Machine-learning estimates, not calculations

Q: What does ML-estimated r2SCAN+rVV10 give for a film of hcp Tl (10-10) on L12 NbIr<sub>3</sub> (110)?
A: The W<sub>sep</sub> is 2.75 J/m2.

Task: estimate the ML-estimated r2SCAN+rVV10 result for a film of L12 CuAu<sub>3</sub> (111) on cubic Ir (100).
Answer: W<sub>sep</sub> 3.57 J/m2

Q: What does ML-estimated r2SCAN+rVV10 give for a film of Fe (110) on tugarinovite-structured MoO<sub>2</sub> (100) (remark: this method has passed no lab check, and failed one on pairs that react)?
A: The W<sub>sep</sub> is 2.62 J/m2.

Task: estimate the ML-estimated r2SCAN+rVV10 result for a film of hexagonal Ta<sub>2</sub>GaC (0001) on bcc Na (110).
Answer: W<sub>sep</sub> 1.64 J/m2

Task: estimate the ML-estimated r2SCAN+rVV10 result for a film of face-centered cubic Ag (100) on orthorhombic Mo<sub>2</sub>C (101).
Answer: W<sub>sep</sub> 2.61 J/m2

Task: estimate the ML-estimated r2SCAN+rVV10 result for a film of tetragonal MoO<sub>2</sub> (001) on cubic YSb (100).
Answer: W<sub>sep</sub> 1.28 J/m2

Task: estimate the ML-estimated r2SCAN+rVV10 result for a film of tetragonal Zr<sub>9</sub>S<sub>2</sub> (101) on rhombohedral HgIn (01-12).
Answer: W<sub>sep</sub> 2.57 J/m2

Q: What does ML-estimated r2SCAN+rVV10 give for a film of bcc K (110) on tetragonal ZrO<sub>2</sub> (001) (remark: this method failed a lab check: work of separation)?
A: The W<sub>sep</sub> is 0.69 J/m2.

Q: What does ML-estimated r2SCAN+rVV10 give for a film of Co (0001) on antifluorite-structured Li<sub>2</sub>O (110) (remark: this method failed a lab check: a work of adhesion's change between two substrates)?
A: The W<sub>sep</sub> is 1.31 J/m2.

Q: What does ML-estimated r2SCAN+rVV10 give for a film of cubic RhSi (100) on cubic Co<sub>2</sub>MnSi (111)?
A: The W<sub>sep</sub> is 3.91 J/m2.

Task: estimate the ML-estimated r2SCAN+rVV10 result for Pmn21 WTe2(001) on Fm-3m Al(100).
Answer: W<sub>sep</sub> 0.43 J/m2

Task: estimate the ML-estimated r2SCAN+rVV10 result for a film of orthorhombic PbCl<sub>2</sub> (001) on orthorhombic BaZnOS (010).
Answer: W<sub>sep</sub> 0.49 J/m2

Task: estimate the ML-estimated r2SCAN+rVV10 result for a film of CsCl-type PrCd (110) on antifluorite Na<sub>2</sub>O (110) (remark: this method failed a lab check: work of separation).
Answer: W<sub>sep</sub> 1.74 J/m2

Task: estimate the ML-estimated r2SCAN+rVV10 result for a film of Be (0001) on ilmenite-structured ZnTiO<sub>3</sub> (10−14) (remark: this method failed a lab check: a work of adhesion's change between two substrates).
Answer: W<sub>sep</sub> 1.39 J/m2

Q: What does ML-estimated r2SCAN+rVV10 give for Pm-3m MgAg(111) on I41/amd YSi2(001)?
A: The W<sub>sep</sub> is 1.96 J/m2.

Task: estimate the ML-estimated r2SCAN+rVV10 result for a film of trigonal Sc<sub>2</sub>C (01-11) on cubic LaSb (100).
Answer: W<sub>sep</sub> 1.4 J/m2

Q: What does ML-estimated r2SCAN+rVV10 give for a film of orthorhombic Y<sub>3</sub>Ge<sub>5</sub> (011) on tetragonal FeNi (100)?
A: The W<sub>sep</sub> is 3.03 J/m2.

Q: What does ML-estimated r2SCAN+rVV10 give for a film of tetragonal NbPd<sub>3</sub> (101) on tetragonal CdSnAs<sub>2</sub> (110) (remark: this method failed a lab check: work of separation)?
A: The W<sub>sep</sub> is 2.63 J/m2.

Task: estimate the ML-estimated r2SCAN+rVV10 result for a film of tetragonal CrO<sub>2</sub> (100) on cubic CaTe (100) (remark: this method failed a lab check: work of separation).
Answer: W<sub>sep</sub> 1.3 J/m2

Q: What does ML-estimated r2SCAN+rVV10 give for a film of C15 YRh<sub>2</sub> (100) on tetragonal Pd<sub>4</sub>Se (001)?
A: The W<sub>sep</sub> is 4.49 J/m2.

Q: What does ML-estimated r2SCAN+rVV10 give for P42/mnm SnO2(110) on I-42d AgGaTe2(101)?
A: The W<sub>sep</sub> is 0.99 J/m2.

Task: estimate the ML-estimated r2SCAN+rVV10 result for a film of D022 NbGa<sub>3</sub> (112) on B1 KI (110) (remark: this method failed a lab check: work of separation).
Answer: W<sub>sep</sub> 0.42 J/m2

Task: estimate the ML-estimated r2SCAN+rVV10 result for a film of cubic V<sub>3</sub>Si (111) on hexagonal ZrB<sub>2</sub> (0001).
Answer: W<sub>sep</sub> 6.21 J/m2

Task: estimate the ML-estimated r2SCAN+rVV10 result for a film of rhombohedral NaInSe<sub>2</sub> (01-12) on orthorhombic K<sub>2</sub>PtS<sub>2</sub> (011).
Answer: W<sub>sep</sub> 0.27 J/m2